These calculated values have been blurred a little, so none is exact.

Using approximate PBE0, we find that the binding energy (energy released on pairing) for (B(Be)–Hᵢ)[0] formed from B(Be)[+1] + Hᵢ[-1] for the B(Be)-Hᵢ associate in wurtzite beryllium monoxide (P6₃mc) is 1.4 eV.
The approximate HSE06 prediction for the binding energy (energy released on pairing) for Fermi energy at mid-gap of the Hᵢ-Hᵢ associate in tetragonal tin(II) oxide is 0.7 eV.
When the Cl(O)-F(O) associate in monoclinic zirconium(IV) oxide is treated with approximate HSE06, the binding energy (energy released on pairing) for (Cl(O)–F(O))[0] formed from Cl(O)[0] + F(O)[0] is about 0.4 eV.
Applied to S on O's site next to Si on Hf's site in monoclinic HfO2 (P21/c) (remark: a level of S_O–Si_Hf may be missing), approximate PBE0 gives the binding energy (energy released on pairing) for (S(O)–Si(Hf))[0] formed from S(O)[0] + Si(Hf)[0] as 2.36 eV.
[approximate PBE0] The binding energy (energy released on pairing) for (Al(Zn)–Fᵢ)[+1] formed from Al(Zn)[+1] + Fᵢ[0] for the Al(Zn)-Fᵢ associate in monoclinic indium gallium zinc oxide (P2/m, modeled as an ordered alloy) (remark: the host may rearrange around Al_Zn–F_i(+1); F_i can rearrange into a lower defect) is 0.47 eV.
The approximate HSE06 result for the binding energy (energy released on pairing) for (Al(Si)–Al(Si))[-1] formed from Al(Si)[-1] + Al(Si)[0] of Al on Si's site next to Al on Si's site in 3C-SiC (F-43m) (remark: Al_Si(0) may not be converged) is about 0.2 eV.
Approximate r2SCAN | the As(Te)-V(Cd) associate in zinc-blende cadmium(II) telluride (F4̄3m) (remark: As_Te–v_Cd can rearrange into a lower defect) | binding energy (energy released on pairing) for (As(Te)–V(Cd))[-2] formed from As(Te)[-1] + V(Cd)[-1] | about -0.3 eV
Entry for the Al(Si)-F(O) associate in zircon (ZrSiO₄): approximate PBE0 binding energy (energy released on pairing) for (Al(Si)–F(O))[-1] formed from Al(Si)[-1] + F(O)[0] = about 0.4 eV.
We report the approximate PBE0 binding energy (energy released on pairing) for (Ti(Ga)–Zr(Ga))[+2] formed from Ti(Ga)[+1] + Zr(Ga)[+1] for Ti on Ga's site next to Zr on Ga's site in beta-Ga2O3 (C2/m) as -0.60 eV.
The approximate PBE0 number for the binding energy (energy released on pairing) for (Si(B)–V(B))[+1] formed from Si(B)[+1] + V(B)[0] of the Si(B)-V(B) associate in cubic boron nitride (F4̄3m) is about 0.53 eV.
Method: approximate HSE06; property: binding energy (energy released on pairing) for Fermi energy at the valence band edge; structure: the F(O)-V(O) associate in rutile tin(IV) oxide (P4₂/mnm); value: about -0.4 eV.
With exchange and correlation described by approximate r2SCAN, the binding energy (energy released on pairing) for (Li(Zn)–V(In))[-3] formed from Li(Zn)[-1] + V(In)[-2] for Li on Zn's site next to a vacancy of In in InGaZnO4 (P2/m, an ordered alloy) (remark: Li_Zn–v_In can rearrange into a lower defect) is -0.7 eV.
Property: binding energy (energy released on pairing) for (Ge(Al)–Zr(Al))[+2] formed from Ge(Al)[+1] + Zr(Al)[+1]; system: the Ge(Al)-Zr(Al) associate in wurtzite aluminium nitride; approximate HSE06 value: about -0.4 eV.
Based on approximate HSE06, the binding energy (energy released on pairing) for Fermi energy at mid-gap for the Si(C)-V(C) associate in cubic diamond (carbon) is estimated at about 6.17 eV.
As for the Te(Si)-Cᵢ associate in diamond cubic elemental silicon, the binding energy (energy released on pairing) for (Te(Si)–Cᵢ)[+2] formed from Te(Si)[+2] + Cᵢ[0] with approximate HSE06 comes out at 1.19 eV.
